Fe$_3$Si$_4$O$_{12}$ (C2/m, #12) by ML-r2SCAN+U → effective hole mass 22.3 m₀
stack of two AlSiS$_3$ monolayers by ML-r2SCAN+rVV10 (remark: this method failed a lab check) → work of adhesion (W$_{ad}$) 0.246 J m⁻²
non-crystalline S$_{0.76}$Ta$_{0.16}$Te$_{0.08}$ by ML-r2SCAN+rVV10 (remark: a learned potential made the glass) → energy of formation ΔE$_f$ -0.34 eV/atom
stack of two LiC$_3$NH$_4$As monolayers by ML-r2SCAN+rVV10 (remark: this method failed a lab check) → work of adhesion (W$_{ad}$) 0.220 J m⁻²
ZrSiSnGeO$_8$ (C2, #5) by ML-r2SCAN meta-GGA → r2SCAN-calculated ε$_{inf}$ 3.96
film of Ga(010) on orthorhombic perovskite-type NaTaO$_3$(010) by ML-r2SCAN+rVV10 with HSE06 band edges → Φ$_{Bn}$ 0.34 eV
Sr2NiBGe4 (Amm2) by ML-r2SCAN meta-GGA → bulk modulus K 74 GPa
La6MoO12 (R-3), neutral O vacancy, O-rich by ML-r2SCAN meta-GGA → defect formation energy 4.58 eV
SrGa$_2$O$_4$ (Pnma, #62) by ML-r2SCANh → electronic contribution to the dielectric constant 3.84
BaPbCr2O5 (P4/nmm), at 300 K by ML-r2SCAN meta-GGA → isotopically pure lattice thermal conductivity 4.0 W/mK
Ca2Zn2I5Cl5 (Ibam) by ML-r2SCAN+U (remark: without LO-TO splitting) → highest phonon wavenumber at q = 0 (without LO–TO splitting) 312 cm⁻¹
LiTeOF$_5$ (P1, #1) by ML-r2SCAN meta-GGA → ε$_s$ 4.62
film of Ta(110) on C40-type TaSi$_2$(10$\bar{1}$1) by ML-r2SCAN+rVV10 (remark: this method failed a lab check) → separation work 4.31 J m⁻²
TaMoN/6H-SiC(000$\bar{1}$) interface by ML-r2SCAN with HSE06 band edges (remark: this method failed a lab check) → Φ$_{Bn}$ 1.07 eV
U$_3$Ge$_2$Br$_4$ (P3, #143) by ML-r2SCAN+rVV10 → E$_f$ -1.18 eV/atom
non-crystalline Te$_{0.72}$Sb$_{0.12}$Se$_{0.12}$As$_{0.04}$ by ML-HSE06 hybrid DFT (remark: a learned potential made the glass) → predicted band gap excluding tail states 1.17 eV